Estimated by a model fitted to DFT

| Formula | Symmetry | Case | Theory | Remark | Result |
|---|---|---|---|---|---|
| diamond cubic silicon | Fd-3m | (Ag_Si–C_Si) defect complex | surrogate DFT-HSE06 | - | binding energy of the complex (neutral defects, energy cost of separating the pair) 0.77 eV |
| BAs | F-43m | Y migration by the interstitial mechanism, zinc-blende, charge +3 | estimated DFT-r2SCAN | - | migration barrier 2.4 eV |
| h-boron nitride | P63/mmc | (Ni_B–Na_i) defect complex | ML-predicted DFT-HSE06 | - | binding energy of the complex (Ni_B (q = 0) + Na_i (q = +1) -> (Ni_B–Na_i) (q = +1), energy cost of separating the pair) 0.66 eV |
| ZrO2 | P42/nmc | As migration by the vacancy mechanism, tetragonal, on O's site, paired with a vacancy of O, charge +1 | ML-DFT-r2SCAN | - | migration barrier 2.63 eV |
| monoclinic hafnia | P21/c | (F_i–Fe_i) defect complex | ML-predicted DFT-HSE06 | shallow levels aren't counted | (0/−) level relative to the valence band maximum 3.86 eV |
| zinc-blende ZnSe | F-43m | Si on Se's site next to a vacancy of Se | ML-predicted DFT-HSE06 | shallow levels aren't counted | (0/2−) level relative to the valence band maximum 1.98 eV |
| rutile germania | P42/mnm | (Zr_Ge–F_i) defect complex | surrogate DFT-HSE06 | - | binding energy of the complex (Zr_Ge (q = 0) + F_i (q = 0) -> (Zr_Ge–F_i) (q = 0), energy cost of separating the pair) 0.59 eV |
| wurtzite gallium(III) nitride | - | F diffusing interstitially, 1+ charge state | ML-DFT-r2SCAN | - | migration barrier 1.78 eV |
| YF3 | Pnma | Ga migration by the interstitial mechanism, orthorhombic, charge +3 | estimated DFT-r2SCAN | - | migration barrier 1.53 eV |
| theta-Al2O3 | C2/m | Sc on Al's site next to a vacancy of O | ML-DFT-HSE06 | - | binding energy of the complex (Sc_Al (q = 0) + Vac_O (q = 0) -> (Sc_Al–Vac_O) (q = 0), energy cost of separating the pair) 0.33 eV |
| zinc-blende GaAs | F-43m | Cl on As's site next to interstitial O | ML-estimated DFT-HSE06 | shallow levels aren't counted | (2+/0) level's depth below the conduction band minimum 0.43 eV |
| AlN | P63mc | Mo migration by the interstitial mechanism, wurtzite, charge +1 | estimated DFT-HSE06 | - | migration barrier 2.07 eV |
| sinoite (disilicon dinitride oxide) | - | (In_Si–Zn_Si) defect complex | ML-DFT-HSE06 | - | binding energy of the complex (In_Si (q = 0) + Zn_Si (q = +1) -> (In_Si–Zn_Si) (q = +1), energy cost of separating the pair) 0.61 eV |
| rock salt magnesia | - | B–vacancy pair moving on the Mg sublattice, 1- charge state | ML-estimated DFT-HSE06 | - | migration barrier 2.25 eV |
| IGZO (InGaZnO4) | P2/m | (Sc_Zn–Vac_In) defect complex, compositionally ordered alloy | surrogate DFT-HSE06 | - | binding energy of the complex (Sc_Zn (q = +1) + Vac_In (q = -3) -> (Sc_Zn–Vac_In) (q = -2), energy cost of separating the pair) 1.04 eV |
| cubic Y2O3 | Ia-3 | Mn on Y's site next to Zr on Y's site | ML-DFT-HSE06 | shallow levels aren't counted | (3+/2+) level's depth below the conduction band minimum 5.3 eV |